Learned estimates of DFT results for real and hypothetical materials:

ML-DFT (r2SCAN) run on BaAg8In3 (space group R3m) finished: interband contribution to ε2 at 0.5 eV = 109
ML-DFT (r2SCAN) run on Zn2Pt2Ca2SrP4 (space group P-3m1) finished: interband contribution to ε2 at 0.5 eV = 8.0
ML-DFT (r2SCAN) run on Zr3Pd (space group P-1) finished: interband contribution to ε2 at 0.5 eV = 99
ML-DFT (r2SCAN) run on ZnCuNiZr (space group F-43m) finished: interband contribution to ε2 at 0.5 eV = 85
ML-DFT (r2SCAN) run on Au2PdMg3Y3 (space group P4/nmm) finished: interband contribution to ε2 at 0.5 eV = 87
ML-DFT (r2SCAN) run on GaZn4Sr2 (space group P21/m) finished: interband contribution to ε2 at 0.5 eV = 77
ML-r²SCAN+rVV10 run on Au2Cd2Na7Ba3 (space group Cm) finished: interband contribution to ε2 at 0.5 eV = 74
ML-DFT (r2SCAN) run on Sn3Pt5 (space group Cmmm) finished: interband contribution to ε2 at 0.5 eV = 49
ML-DFT (r2SCAN) run on Mo4W3Al4 (space group Imm2) finished: interband contribution to ε2 at 0.5 eV = 55
ML-DFT (r2SCAN) run on Ru5Nb2C2P (space group P4/mbm) finished: interband contribution to ε2 at 0.5 eV = 26.7
ML-DFT (r2SCAN) run on Rh3MnB4 (space group Pmm2) finished: interband contribution to ε2 at 0.5 eV = 43.0
ML-DFT (r2SCAN) run on In6Cr12Nb5Ti8As3 (space group Pm) finished: interband contribution to ε2 at 0.5 eV = 44.0
ML-DFT (r2SCAN) run on Bi2NbHf6 (space group P-62m) finished: interband contribution to ε2 at 0.5 eV = 62
ML-DFT (r2SCAN) run on RuCr3Nb4 (space group Pmmm) finished: interband contribution to ε2 at 0.5 eV = 49
ML-DFT (r2SCAN) run on Ga2NiFe (space group P4/mmm) finished: interband contribution to ε2 at 0.5 eV = 42.1
ML-DFT (r2SCAN) run on Rh5Ta2Ti (space group Pbam) finished: interband contribution to ε2 at 0.5 eV = 69